Calculated results with some random noise added

{"formula": "monoclinic HfO2", "case": "Ba_Hf-La_Hf pair", "xc": "approximate HSE06", "remark": "the host may rearrange around Ba_Hf–La_Hf(0); the host may rearrange around Ba_Hf(0)", "neutral-state association energy [eV]": 0.07}
{"formula": "monoclinic Ga2O3", "case": "nearest-neighbor pair of interstitial gallium and a C_O substitution", "xc": "approximate HSE06", "remark": "C_O–Ga_i(+6) may not be converged", "binding energy (positive if they attract) (C_O(+3) + Ga_i(+3) → C_O–Ga_i(+6)) [eV]": -1.31}
{"formula": "4H-SiC", "case": "As on Si's site next to B on C's site", "xc": "approximate HSE06", "neutral-state association energy [eV]": 3.86}